Estimated by a model fitted to DFT

We ran surrogate r2SCAN+rVV10 on B2 TiRe(100) on hexagonal AlB2(10-12) and found that its W_sep is 6.3 J/m^2.
We ran surrogate r2SCAN+rVV10 on P63/mmc Sr(10-10) on Pm-3n Nb3Au(111) and found that its W_sep is 2.2 J/m^2.
We ran surrogate r2SCAN+rVV10 on bcc Li(110) on rock-salt MgO(100) (remark: this method failed a lab check: work of separation) and found that its W_sep is 0.8 J/m^2.
We ran surrogate r2SCAN+rVV10 on bcc V(100) on hexagonal InN(10-10) (remark: this method failed a lab check: work of separation) and found that its W_sep is 3.4 J/m^2.
When cubic Rb2Se(111) on α-SeO2(100) is calculated with surrogate r2SCAN+rVV10, the W_sep is 0.4 J/m^2.
We ran surrogate r2SCAN+rVV10 on α-Ga(111) on orthorhombic IrSi(101) and found that its W_sep is 2.4 J/m^2.
We ran surrogate r2SCAN+rVV10 on cubic LuS(100) on cubic SrTiO3(100) (remark: this method failed a lab check: work of separation) and found that its W_sep is 2.7 J/m^2.
When hexagonal Ti(10-11) on triclinic CaGe2O5(010) is calculated with surrogate r2SCAN+rVV10 (remark: this method failed a lab check: work of separation), the W_sep is 3.2 J/m^2.
We ran surrogate r2SCAN+rVV10 on InSe(0001) [P-6m2] on tetragonal Sr4P2O(001) and found that its W_sep is 0.4 J/m^2.
We ran surrogate r2SCAN+rVV10 on CsCl-type SmRh(111) on pyrite-type PdAs2(111) and found that its W_sep is 3.3 J/m^2.
We ran surrogate r2SCAN+rVV10 on tetragonal CdAs2(100) on rhombohedral InSe(0001) and found that its W_sep is 0.4 J/m^2.
When fcc Cu(110) on hexagonal K3Sb(0001) is calculated with surrogate r2SCAN+rVV10 (remark: this method failed a lab check: work of separation), the W_sep is 0.9 J/m^2.
We ran surrogate r2SCAN+rVV10 on R-3c Ga2O3(10-11) on Pnma SrCaSn(100) and found that its W_sep is 2.3 J/m^2.
We ran surrogate r2SCAN+rVV10 on I4/mmm Pr2O2Te(101) on I41/amd YPO4(100) and found that its W_sep is 0.7 J/m^2.
We ran surrogate r2SCAN+rVV10 on I4/mmm WSi2(001) on I4/m Nb4N5(001) and found that its W_sep is 2.1 J/m^2.
When Pnma Pt3Ge2(001) on Immm K2PtS2(011) is calculated with surrogate r2SCAN+rVV10 (remark: this method failed a lab check: work of separation), the W_sep is 0.6 J/m^2.
We ran surrogate r2SCAN+rVV10 on phase III KNO3(11-20) on TiSi2-type RuAl2(001) and found that its W_sep is 0.8 J/m^2.
When tetragonal Hf3Te2(001) on cubic Ir(110) is calculated with surrogate r2SCAN+rVV10, the W_sep is 1.8 J/m^2.
When the rock salt-structured CaO(110)–Nb(110) interface is calculated with surrogate r2SCAN+rVV10 (remark: this method failed a lab check: a work of adhesion's change between two substrates), the W_sep is 1.8 J/m^2.
We ran surrogate r2SCAN+rVV10 on orthorhombic ThS2(001) on orthorhombic Si2N2O(110) and found that its W_sep is 1.4 J/m^2.
When Im-3m W(111) on Fd-3m YRh2(100) is calculated with surrogate r2SCAN+rVV10, the W_sep is 4.6 J/m^2.
We ran surrogate r2SCAN+rVV10 on Pm-3m Cu3Au(100) on P4/mmm NbIr(100) and found that its W_sep is 3.8 J/m^2.
We ran surrogate r2SCAN+rVV10 on tetragonal PtS(101) on monoclinic LaVO4(001) and found that its W_sep is 0.7 J/m^2.
When Fm-3m ThO2(110) on P63/mmc K3As(0001) is calculated with surrogate r2SCAN+rVV10, the W_sep is 0.6 J/m^2.
We ran surrogate r2SCAN+rVV10 on P63/mmc Cr2AlC(0001) on Fddd Ag2SO4(001) (remark: this method failed a lab check: work of separation) and found that its W_sep is 2.3 J/m^2.
When Cmcm TiSi2(010) on Pm-3m BaSnO3(100) is calculated with surrogate r2SCAN+rVV10 (remark: this method failed a lab check: work of separation), the W_sep is 2.4 J/m^2.
When bcc Li(110) on monoclinic Ti8Se3(20-1) is calculated with surrogate r2SCAN+rVV10, the W_sep is 1.8 J/m^2.
When fcc Cu(100) on chalcopyrite ZnSnSb2(110) is calculated with surrogate r2SCAN+rVV10 (remark: this method failed a lab check: work of separation), the W_sep is 1.8 J/m^2.
We ran surrogate r2SCAN+rVV10 on tetragonal Sr4P2O(001) on cubic BaTe(100) and found that its W_sep is 1 J/m^2.
When tetragonal Mo3B2(100) on CsCl-type NdZn(110) is calculated with surrogate r2SCAN+rVV10, the W_sep is 3.5 J/m^2.
When Im-3m Na(110) on Fm-3m NaCl(100) is calculated with surrogate r2SCAN+rVV10 (remark: this method failed a lab check: work of separation), the W_sep is 0.1 J/m^2.
We ran surrogate r2SCAN+rVV10 on cubic Pd3Sn(111) on CsCl-type NdHg(111) and found that its W_sep is 2.7 J/m^2.